ML estimates for materials that may not exist:

Crystal & Functional & Remark & Result \\
\hline
interface of Cd$_{0.0625}$Mg$_{0.9375}$Se$_{0.9375}$Te$_{0.0625}$ with InAs, strained to InSb (001) & ML-HSE06+SOC & this method failed a lab check & VBO (Cd$_{0.0625}$Mg$_{0.9375}$Se$_{0.9375}$Te$_{0.0625}$ − InAs) -1.23 eV \\
interface of ZnS with In$_{x}$Ga$_{1-x}$As (x = 0.8125), strained to GaAs (001) & ML-HSE06+SOC & this method failed a lab check & VBO (ZnS − In$_{0.8125}$Ga$_{0.1875}$As) -1.57 eV \\
GaN/In0.1875Al0.5Ga0.3125N on AlN(0001) & ML-HSE06+SOC & this method failed a lab check & VBO (GaN − In$_{0.1875}$Al$_{0.5}$Ga$_{0.3125}$N) 0.09 eV \\
interface of In$_{x}$Ga$_{1-x}$As (x = 0.0625) with GaAs$_{1-x}$Sb$_{x}$ (x = 0.9375), strained to InP (001) & ML-HSE06+SOC & this method failed a lab check & VBO (In$_{0.0625}$Ga$_{0.9375}$As − GaAs$_{0.0625}$Sb$_{0.9375}$) -0.64 eV \\
interface of In$_{0.5}$Al$_{0.5}$As$_{0.8125}$P$_{0.1875}$ with ZnSe, strained to MgS$_{0.1875}$Se$_{0.8125}$ (001) & ML-HSE06+SOC & this method failed a lab check & VBO (In$_{0.5}$Al$_{0.5}$As$_{0.8125}$P$_{0.1875}$ − ZnSe) 0.47 eV \\
Hg0.375Zn0.625S/InAs0.375P0.625 on In0.5Ga0.5As(001) & ML-HSE06+SOC & this method failed a lab check & VBO (Hg$_{0.375}$Zn$_{0.625}$S − InAs$_{0.375}$P$_{0.625}$) -0.60 eV \\
interface of Al$_{x}$Ga$_{1-x}$As (x = 0.125) with Hg$_{0.3125}$Zn$_{0.6875}$S$_{0.5625}$Se$_{0.4375}$, strained to GaAs (001) & ML-HSE06+SOC & this method failed a lab check & VBO (Al$_{0.125}$Ga$_{0.875}$As − Hg$_{0.3125}$Zn$_{0.6875}$S$_{0.5625}$Se$_{0.4375}$) 0.79 eV \\
ZnSe/GaN0.6875Sb0.3125 on InAs(110) & ML-HSE06+SOC & this method failed a lab check & VBO (ZnSe − GaN$_{0.6875}$Sb$_{0.3125}$) -0.93 eV \\
GaAs0.4375P0.5625/AlAs0.25P0.75 on GaAs0.125P0.875(001) & ML-HSE06+SOC & this method failed a lab check & VBO (GaAs$_{0.4375}$P$_{0.5625}$ − AlAs$_{0.25}$P$_{0.75}$) 0.73 eV \\
Al0.3125Ga0.6875P/Hg0.5Zn0.5S on GaP(001) & ML-HSE06+SOC & this method failed a lab check & VBO (Al$_{0.3125}$Ga$_{0.6875}$P − Hg$_{0.5}$Zn$_{0.5}$S) 0.27 eV \\
interface of In$_{x}$Ga$_{1-x}$As (x = 0.5) with GaAs$_{1-x}$Sb$_{x}$ (x = 0.0625), strained to Si$_{0.25}$Ge$_{0.75}$ (001) & ML-HSE06+SOC & this method failed a lab check & VBO (In$_{0.5}$Ga$_{0.5}$As − GaAs$_{0.9375}$Sb$_{0.0625}$) 0.07 eV \\
GaAs0.9375P0.0625/Al0.6875Ga0.3125As0.5625P0.4375 on AlAs0.375P0.625(001) & ML-HSE06+SOC & this method failed a lab check & VBO (GaAs$_{0.9375}$P$_{0.0625}$ − Al$_{0.6875}$Ga$_{0.3125}$As$_{0.5625}$P$_{0.4375}$) 0.66 eV \\
interface of Al$_{0.6875}$Ga$_{0.3125}$As$_{0.75}$P$_{0.25}$ with Al$_{0.625}$Ga$_{0.375}$As$_{0.5625}$P$_{0.4375}$, strained to GaAs (001) & ML-HSE06+SOC & this method failed a lab check & VBO (Al$_{0.6875}$Ga$_{0.3125}$As$_{0.75}$P$_{0.25}$ − Al$_{0.625}$Ga$_{0.375}$As$_{0.5625}$P$_{0.4375}$) 0.02 eV \\
Zn0.4375Mg0.5625S0.6875Te0.3125/Hg0.125Zn0.875S0.25Se0.75 on Ge(110) & ML-HSE06+SOC & this method failed a lab check & VBO (Zn$_{0.4375}$Mg$_{0.5625}$S$_{0.6875}$Te$_{0.3125}$ − Hg$_{0.125}$Zn$_{0.875}$S$_{0.25}$Se$_{0.75}$) 0.19 eV \\
interface of In$_{0.1875}$Ga$_{0.8125}$As$_{0.75}$P$_{0.25}$ with Hg$_{x}$Cd$_{1-x}$Se (x = 0.1875), strained to GaAs (001) & ML-HSE06+SOC & this method failed a lab check & VBO (In$_{0.1875}$Ga$_{0.8125}$As$_{0.75}$P$_{0.25}$ − Hg$_{0.1875}$Cd$_{0.8125}$Se) 0.33 eV \\
interface of InAs with In$_{0.3125}$Al$_{0.6875}$As$_{0.9375}$Sb$_{0.0625}$, strained to InP (110) & ML-HSE06+SOC & this method failed a lab check & VBO (InAs − In$_{0.3125}$Al$_{0.6875}$As$_{0.9375}$Sb$_{0.0625}$) 0.39 eV \\
interface of In$_{x}$Ga$_{1-x}$As (x = 0.875) with In$_{0.625}$Al$_{0.375}$P$_{0.6875}$Sb$_{0.3125}$, strained to InP (001) & ML-HSE06+SOC & this method failed a lab check & VBO (In$_{0.875}$Ga$_{0.125}$As − In$_{0.625}$Al$_{0.375}$P$_{0.6875}$Sb$_{0.3125}$) 0.06 eV \\
interface of GaAs$_{1-x}$Sb$_{x}$ (x = 0.4375) with In$_{x}$Ga$_{1-x}$As (x = 0.5), strained to InP (001) & ML-HSE06+SOC & this method failed a lab check & VBO (GaAs$_{0.5625}$Sb$_{0.4375}$ − In$_{0.5}$Ga$_{0.5}$As) 0.35 eV \\
In0.5Ga0.5As0.5P0.5/GaAs on InAs(001) & ML-HSE06+SOC & this method failed a lab check & VBO (In$_{0.5}$Ga$_{0.5}$As$_{0.5}$P$_{0.5}$ − GaAs) -0.25 eV \\
Al0.25Ga0.75N/In0.0625Al0.25Ga0.6875N on GaN(0001) & ML-HSE06+SOC & this method failed a lab check & VBO (Al$_{0.25}$Ga$_{0.75}$N − In$_{0.0625}$Al$_{0.25}$Ga$_{0.6875}$N) -0.08 eV \\
interface of GaAs with In$_{x}$Al$_{1-x}$N (x = 0.125), strained to GaN (0001) & ML-HSE06+SOC & this method failed a lab check & VBO (GaAs − In$_{0.125}$Al$_{0.875}$N) 1.43 eV \\
interface of In$_{0.625}$Ga$_{0.375}$As$_{0.875}$Sb$_{0.125}$ with GaP$_{1-x}$Sb$_{x}$ (x = 0.5625), strained to InP (001) & ML-HSE06+SOC & this method failed a lab check & VBO (In$_{0.625}$Ga$_{0.375}$As$_{0.875}$Sb$_{0.125}$ − GaP$_{0.4375}$Sb$_{0.5625}$) -0.11 eV \\
Zn0.25Cd0.75Se/ZnS0.4375Te0.5625 on InP(001) & ML-HSE06+SOC & this method failed a lab check & VBO (Zn$_{0.25}$Cd$_{0.75}$Se − ZnS$_{0.4375}$Te$_{0.5625}$) -0.49 eV \\
interface of AlN with In$_{x}$Al$_{1-x}$N (x = 0.25), strained to AlN (0001) & ML-HSE06+SOC & this method failed a lab check & VBO (AlN − In$_{0.25}$Al$_{0.75}$N) -0.67 eV \\
interface of Hg$_{x}$Mg$_{1-x}$Te (x = 0.625) with Hg$_{x}$Cd$_{1-x}$Te (x = 0.25), strained to CdTe (001) & ML-HSE06+SOC & this method failed a lab check & VBO (Hg$_{0.625}$Mg$_{0.375}$Te − Hg$_{0.25}$Cd$_{0.75}$Te) -0.04 eV \\
GaAs/GaAs0.375Sb0.625 on AlP(001) & ML-HSE06+SOC & this method failed a lab check & VBO (GaAs − GaAs$_{0.375}$Sb$_{0.625}$) -0.85 eV \\
interface of In$_{0.75}$Al$_{0.25}$As$_{0.75}$P$_{0.25}$ with CdSe, strained to AlSb (110) & ML-HSE06+SOC & this method failed a lab check & VBO (In$_{0.75}$Al$_{0.25}$As$_{0.75}$P$_{0.25}$ − CdSe) 0.75 eV \\
interface of Ge with Si$_{1-x}$Ge$_{x}$ (x = 0.15625), strained to Al$_{0.25}$Ga$_{0.75}$P (110) & ML-HSE06+SOC & this method failed a lab check & VBO (Ge − Si$_{0.84375}$Ge$_{0.15625}$) 0.91 eV \\
interface of In$_{0.625}$Ga$_{0.375}$As$_{0.875}$Sb$_{0.125}$ with Hg$_{x}$Mg$_{1-x}$Se (x = 0.125), strained to GaAs$_{0.0625}$Sb$_{0.9375}$ (001) & ML-HSE06+SOC & this method failed a lab check & VBO (In$_{0.625}$Ga$_{0.375}$As$_{0.875}$Sb$_{0.125}$ − Hg$_{0.125}$Mg$_{0.875}$Se) 1.48 eV \\
interface of Hg$_{x}$Mg$_{1-x}$S (x = 0.4375) with Si$_{1-x}$Ge$_{x}$ (x = 0.125), strained to Si (001) & ML-HSE06+SOC & this method failed a lab check & VBO (Hg$_{0.4375}$Mg$_{0.5625}$S − Si$_{0.875}$Ge$_{0.125}$) -1.10 eV \\
interface of In$_{0.6875}$Al$_{0.3125}$As$_{0.75}$P$_{0.25}$ with Hg$_{0.1875}$Cd$_{0.125}$Mg$_{0.6875}$Se, strained to Zn$_{0.375}$Cd$_{0.625}$Se (001) & ML-HSE06+SOC & this method failed a lab check & VBO (In$_{0.6875}$Al$_{0.3125}$As$_{0.75}$P$_{0.25}$ − Hg$_{0.1875}$Cd$_{0.125}$Mg$_{0.6875}$Se) 0.96 eV \\
interface of CdS with In$_{0.1875}$Ga$_{0.8125}$As$_{0.8125}$P$_{0.1875}$, strained to In$_{0.75}$Ga$_{0.25}$As (001) & ML-HSE06+SOC & this method failed a lab check & VBO (CdS − In$_{0.1875}$Ga$_{0.8125}$As$_{0.8125}$P$_{0.1875}$) -1.40 eV \\